Estimated by a model fitted to DFT

ML-estimated HSE06 gives a C-on-O substitution neighboring a Mo-on-Hf substitution in monoclinic hafnia (P21/c, no. 14) (remark: shallow levels aren't counted) a transition level (4+/3+) above E_v of 2.32 eV.

surrogate HSE06 predicts that a Ti-on-Ga substitution neighboring an interstitial Co atom in zinc-blende gallium arsenide (F-43m, no. 216) (remark: shallow levels aren't counted) has a double donor level (2+/1+) above E_v of 0.27 eV.

ML-predicted HSE06 predicts that a Ti-on-La substitution neighboring the La vacancy in hexagonal lanthana (P-3m1, no. 164) (remark: shallow levels aren't counted) has a donor level (1+/0) above E_v of 0.93 eV.

ML-estimated HSE06 predicts that an As-on-Ti substitution neighboring the Ti vacancy in anatase titanium dioxide (remark: shallow levels aren't counted) has a transition level (1+/3-) above E_v of 1.8 eV.

estimated HSE06 gives Nb on Si's site next to interstitial Cu in alpha-quartz SiO2 (P3221) (remark: shallow levels aren't counted) a double donor level (2+/1+) above E_v of 3.23 eV.

estimated HSE06 predicts that a Sn-on-Cu substitution neighboring an interstitial Be atom in cuprite copper(I) oxide (remark: shallow levels aren't counted) has an acceptor level (0/1-) above E_v of 1.97 eV.

surrogate HSE06 predicts that a F-on-Si substitution neighboring the C self-interstitial in 4H-silicon carbide (remark: shallow levels aren't counted) has an acceptor level (0/1-) above E_v of 1.88 eV.

ML-HSE06 gives F on O's site next to interstitial C in wurtzite ZnO (P63mc) (remark: shallow levels aren't counted) a double donor level (2+/1+) above E_v of 1.04 eV.

estimated HSE06 gives O on N's site next to interstitial vanadium (V, which isn't a vacancy) in wurtzite AlN (P63mc) (remark: shallow levels aren't counted) an acceptor level (0/1-) above E_v of 5.1 eV.

ML-estimated HSE06 gives a Na-on-B substitution neighboring the N vacancy in boron nitride (BN) (F-43m, no. 216) (remark: shallow levels aren't counted) a donor level (1+/0) above E_v of 1.52 eV.

surrogate HSE06 gives a Ga-on-N substitution neighboring N on the Si site in beta-silicon nitride (P63/m, no. 176) (remark: shallow levels aren't counted) a transition level (3-/4-) above E_v of 5.23 eV.

estimated HSE06 gives Ag on Ga's site next to Si on In's site in CuAu-I ordered InGaAs2 (P-4m2) (an ordered alloy) (remark: shallow levels aren't counted) an acceptor level (0/1-) above E_v of 0.22 eV.